compound  space group  system  method  remark  result
Ga$_5$ZnPb$_6$  P$\bar{6}$2m  -  ML-DFT-PBEsol  -  ΔE$_f$ 0.08 eV atom⁻¹
Al$_4$La$_{17}$Ge$_9$N$_{33}$  F$\bar{4}$3m  -  ML-DFT (r2SCAN)  -  effective mass of electrons 1.16 m0
CuSe$_4$O$_2$Br$_2$  P$\bar{1}$  -  ML-r²SCAN+rVV10  -  hole effective mass 3.9 m0
AlZnPSe  R3m  substitutional hafnium impurity at the zinc site (Hf$_{\mathrm{Zn}}$)  an ML model of the study of a defect (r²SCAN, against HSE06's band edges, with one trapped carrier's self-interaction removed)  further charges may be stable  defect formation enthalpy at mid-gap E$_F$ under the growth conditions most favourable to the defect 2.40 eV
Na$_2$ICl  R$\bar{3}$m  -  ML-DFT (r2SCAN)  -  hole effective mass 1.87 m0
NiPr$_2$BaS$_5$  Immm  (100) face  ML-r²SCAN+U  -  surface energy per unit area 0.70 J m⁻²
Cr$_5$Ca$_4$Si$_5$Ge$_5$  Pn$\bar{3}$m  -  ML-DFT (r2SCAN)  -  estimated E$_g$ 0.00 eV
Zn$_2$Co$_3$Mn  Cmmm  -  ML-DFT (r2SCAN)  -  ΔE$_f$ 0.00 eV atom⁻¹
VMgBiO$_5$  P2$_1$/c  substitutional nitrogen impurity at the oxygen site (N$_{\mathrm{O}}$)  ML-DD-RSH-CAM  further charges may be stable  (-1/0) thermodynamic transition level above the valence band edge 2.53 eV
Li2BeO2  Ibam  -  ML-DFT (r2SCAN)  without LO-TO splitting  top zone-centre optical mode 880 1/cm
SrMgO$_2$  I4$_1$/amd  (105) face  ML-DFT (r2SCAN)  -  E$_{vac}$ − E$_{VBM}$ 3.74 eV
YZrCu4Si4  P-62m  -  ML-DFT (r2SCAN)  -  modulus of rigidity 78 GPa
YSi$_2$(001) [I4$_1$/amd] deposited on Sb$_2$Se$_3$(100) [Pnma]  -  -  ML-r²SCAN+rVV10 with HSE06 band edges  this method failed a lab check  n-SBH 0.36 eV
LaCuO$_3$(01$\bar{1}$2) [R$\bar{3}$c]/InN(10$\bar{1}$0) [P6$_3$mc]  -  -  ML-r²SCAN+rVV10  this method failed a lab check  work of separation 2.47 J m⁻²
fcc Rh  -  dilute Si dopant  ML-DFT (r2SCAN)  -  impurity solution energy relative to its pure element -1.57 eV
Cd$_2$Ge$_2$As$_3$P  C2  (001) face  ML-DFT (r2SCAN)  -  E$_{vac}$ − E$_{VBM}$ 4.86 eV
Fe deposited on 6H-SiC(0001)  -  -  ML-DFT (r2SCAN)  -  interface energy per unit area 4.31 J m⁻²
Pd$_3$Sn$_{24}$Nb$_{40}$C$_2$N$_2$  Immm  -  ML-DFT (r2SCAN)  -  plasma energy 1.92 eV
β-Al1.5In0.5O3/β-In0.25Ga1.75O3 on β-Ga2O3(010)  -  -  an ML model of a dielectric-dependent hybrid with spin–orbit coupling  this method failed a lab check  CBO (second layer relative to the first layer) -1.05 eV
MgSrCl$_4$  P2$_1$2$_1$2$_1$  (101) face  ML-r²SCAN+rVV10  -  E$_{vac}$ − E$_{VBM}$ 7.54 eV
Cr$_2$Se$_3$  Cc  Cr–Se exchange defect, charge: 0  ML-DFT (r2SCAN)  -  formation energy of a close antisite pair 5.79 eV
monolayer WSi2N4 on In(101)  -  -  ML-r²SCAN+rVV10 with HSE06 band edges  this method failed a lab check  n-SBH 0.76 eV
VN(100) [Fm$\bar{3}$m]/HoHg(110) [Pm$\bar{3}$m], lattice match 2  -  -  ML-r²SCAN+rVV10  this method failed a lab check  work of separation 2.11 J m⁻²
Mn2Al5  P4/mbm  Mn and Al on each other's sites, charge: 0  ML-DFT (r2SCAN)  -  formation energy of a close antisite pair 1.01 eV
BaTe$_3$  P$\bar{4}$2$_1$m  -  ML-DFT (r2SCAN)  -  lattice contribution to the thermal conductivity at 300 K (directional average, single isotope per element, r2SCAN + BTE) 0.71 W/mK
Hf$_3$Al$_3$C$_5$(0001) [P6$_3$/mmc]/ZnP$_2$(001) [P4$_3$2$_1$2]  -  -  ML-r²SCAN+rVV10  this method failed a lab check  work of separation 1.66 J m⁻²
a-SiO$_2$/(Sc,Lu)O$_x$/a-HfO$_2$ (Sc:Lu = 75:25 in the interlayer)  -  -  ML-DFT (r2SCAN)  a learned potential made the glass; this method failed a lab check; the HfO2 is largely crystalline  ΔVt -0.145 V
Bi$_2$Pd$_3$S$_2$  I2$_1$3  (110) face  ML-r²SCAN+rVV10  -  surface energy per unit area 0.84 J m⁻²
Ag$_6$Te$_5$Au$_4$O$_{25}$  Pm  -  ML-hybrid DFT (HSE06)  -  high-frequency relative permittivity 5.41
(HfO$_2$)$_{0.59}$(SrO)$_{0.37}$(ZrO$_2$)$_{0.04}$ glass  -  -  ML-DFT (r2SCAN)  a learned potential made the glass  zero-frequency dielectric constant 16.0
RhLiCs$_2$Br$_6$  P$\bar{3}$m1  -  ML-r²SCAN+rVV10  -  hole effective mass 3.9 m0
Mo$_2$Bi$_2$O$_7$  I4$_1$/a  -  ML-r²SCAN+U  -  direction-averaged coefficient of linear thermal expansion (CLTE) at 300 K 8.3 ppm/K